These calculated values have been blurred a little, so none is exact

{"formula": "diamond cubic Si", "sg": "Fd-3m", "case": "Au on Si's site next to N on Si's site", "xc": "approximate HSE", "binding energy (positive if they attract) (between neutral defects) [eV]": 2}
{"formula": "baddeleyite-type hafnium oxide", "case": "F at the O position next to an O vacancy", "xc": "approximate HSE", "binding energy (positive if they attract) (F_O(+1) + v_O(+2) → F_O–v_O(+3)) [eV]": -0.44}
{"formula": "gallium nitride (GaN)", "case": "Li at the Ga position next to Mn at the Ga position", "xc": "approximate HSE", "transition level below conduction band (+1/0) [eV]": 2.6}
{"formula": "4H-silicon carbide", "sg": "P6_3mc", "case": "As at the Si position next to a Si vacancy", "xc": "approximate HSE", "remark": "As_Si–v_Si(0) can rearrange into a lower defect; As_Si–v_Si can rearrange into a lower defect; v_Si can rearrange into a lower defect", "binding energy (positive if they attract) (between neutral defects) [eV]": 2.42}